Surrogate-model predictions

Q: What does ML-predicted r2SCAN+rVV10 give for TiB2(10-11)/YbPd(110)?
A: The interfacial work of separation is 2.62 J/m2.

Task: estimate the ML-predicted r2SCAN+rVV10 result for Hf(0001) on Zr-ended SrZrO3(010) (orthorhombic perovskite structure) (remark: this method failed a lab check: a work of adhesion's change between two substrates).
Answer: interfacial work of separation 2.03 J/m2

Task: estimate the ML-predicted r2SCAN+rVV10 result for YbSi2(10-11)/RuB2(110).
Answer: interfacial work of separation 2.5 J/m2

Q: What does ML-predicted r2SCAN+rVV10 give for Fm-3m Co2MnAl(100) on I-42d AgGaS2(101) (remark: this method failed a lab check: work of separation)?
A: The interfacial work of separation is 2.12 J/m2.

Q: What does ML-predicted r2SCAN+rVV10 give for NiTe2(0001)/NiSb2(010)?
A: The interfacial work of separation is 0.62 J/m2.

Task: estimate the ML-predicted r2SCAN+rVV10 result for TaTe4(100)/FeRh(100).
Answer: interfacial work of separation 2.11 J/m2

Q: What does ML-predicted r2SCAN+rVV10 give for La2O2S(0001)/hexagonal MoTe2(0001)?
A: The interfacial work of separation is 0.37 J/m2.

Q: What does ML-predicted r2SCAN+rVV10 give for FeB(210)/BaZrN2(001) (remark: this method failed a lab check: work of separation)?
A: The interfacial work of separation is 1.04 J/m2.

Task: estimate the ML-predicted r2SCAN+rVV10 result for LiC(011)/BaGeF6(10-10).
Answer: interfacial work of separation 0.36 J/m2

Task: estimate the ML-predicted r2SCAN+rVV10 result for a Pt(111)/LiYF4(101) (scheelite type) stack (remark: this method failed a lab check: a work of adhesion's change between two substrates).
Answer: interfacial work of separation 0.53 J/m2

Q: What does ML-predicted r2SCAN+rVV10 give for CaZrO3(001)/AgInS2(110)?
A: The interfacial work of separation is 1.17 J/m2.

Q: What does ML-predicted r2SCAN+rVV10 give for tetragonal ZrO2(100)/Ba4Sb2O(001)?
A: The interfacial work of separation is 1.23 J/m2.